Task: estimate the ML-r2SCAN+rVV10 result for Sr2AgGa3 (space group Cm).
Answer: shear modulus μ 28.2 GPa

Q: What does ML-r²SCAN give for SmAuCd (space group P-62m)?
A: The shear modulus μ is 26.4 GPa.

Q: What does ML-r2SCAN+rVV10 give for Ta5SiSb2 (space group I4/mcm)?
A: The shear modulus μ is 96 GPa.

Task: estimate the ML-r²SCAN result for DyZn6Si4 (space group P-6m2).
Answer: shear modulus μ 30.7 GPa

Task: estimate the ML-r²SCAN result for Mg4Rh4Pt3Ge6 (space group Pm-3n).
Answer: shear modulus μ 58 GPa

Q: What does ML-r2SCAN+rVV10 give for Na2P2O5F2 (space group C2/c)?
A: The shear modulus μ is 14.2 GPa.

Task: estimate the ML-r²SCAN result for Pu3Sb2 (space group P21/c).
Answer: shear modulus μ 28.7 GPa

Task: estimate the ML-r²SCAN result for Cr3Pd12Ag (space group P4/mmm).
Answer: shear modulus μ 55 GPa

Q: What does ML-r2SCAN+rVV10 give for Li5KV6O18 (space group P1)?
A: The shear modulus μ is 20.8 GPa.

Q: What does ML-r²SCAN give for KMn6Nb2Sn2Ge (space group P4mm)?
A: The shear modulus μ is 29.4 GPa.

Q: What does ML-r2SCAN+U give for Ca24Zn4Zr3SnO32 (space group I4/mmm)?
A: The shear modulus μ is 73 GPa.

Task: estimate the ML-r²SCAN result for La3Pd2Cu3 (space group R-3m).
Answer: shear modulus μ 16.8 GPa